# Output of a DFT surrogate for real and hypothetical materials (not first-principles results)

When amorphous S39Sb35Si26 is calculated with ML-r2SCAN+rVV10 (remark: a learned potential made the glass), the average bond length is 2.434 Å.
We ran ML-r2SCAN+rVV10 on amorphous Zr0.82La0.18O1.91 (remark: a learned potential made the glass) and found that its average bond length is 2.207 Å.
When amorphous Ta0.69P0.31O2.5 is calculated with ML-r2SCAN+rVV10 (remark: a learned potential made the glass), the average bond length is 1.852 Å.
We ran ML-r2SCAN+rVV10 on amorphous AlBaLaOxNy (Al:Ba:La = 59:24:17, O:N = 68:32) (remark: a learned potential made the glass) and found that its average bond length is 2.293 Å.
When amorphous La0.52Hf0.27Ca0.21O1.53 is calculated with ML-r2SCAN+rVV10 (remark: a learned potential made the glass), the average bond length is 2.354 Å.
We ran ML-r2SCAN+rVV10 on amorphous AlLiBOxNy (Al:Li:B = 73:13:14, O:N = 74:26) (remark: a learned potential made the glass) and found that its average bond length is 1.802 Å.
When amorphous Si0.56Zn0.35Ge0.09O1.65 is calculated with ML-r2SCAN+rVV10 (remark: a learned potential made the glass), the average bond length is 1.759 Å.
When amorphous Co23Fe64Ta13 is calculated with ML-DFT-r2SCAN (remark: a learned potential made the glass), the average bond length is 2.624 Å.
We ran ML-r2SCAN+rVV10 on amorphous Hf0.75W0.15Ta0.07Ge0.03O2.185 (remark: a learned potential made the glass) and found that its average bond length is 2.054 Å.
We ran ML-r2SCAN+rVV10 on amorphous As17Se56Sn14Te13 (remark: a learned potential made the glass) and found that its average bond length is 2.567 Å.
When amorphous Zn0.68Zr0.24W0.08O1.4 is calculated with ML-r2SCAN+rVV10 (remark: a learned potential made the glass), the average bond length is 2.020 Å.
When amorphous B19Co67In14 is calculated with ML-DFT-r2SCAN (remark: a learned potential made the glass), the average bond length is 2.486 Å.
When amorphous As33Sb36Se31 is calculated with ML-r2SCAN+rVV10 (remark: a learned potential made the glass), the average bond length is 2.639 Å.
When amorphous Ge22Se61Si17 is calculated with ML-r2SCAN+rVV10 (remark: a learned potential made the glass), the average bond length is 2.350 Å.
We ran ML-r2SCAN+rVV10 on amorphous Hf0.74Ta0.13Si0.13O2.065 (remark: a learned potential made the glass) and found that its average bond length is 2.046 Å.
When amorphous Si0.5Al0.28Zr0.22O1.86 is calculated with ML-r2SCAN+rVV10 (remark: a learned potential made the glass), the average bond length is 1.805 Å.